Estimated by a model fitted to DFT

surrogate HSE06 run on diamond cubic Si (space group Fd-3m), nearest-neighbor pair of a Cr_i interstitial and interstitial chromium finished: energy released by the reaction Cr_i(+1) + Cr_i(+1) → Cr_i–Cr_i(+2) = 0.21 eV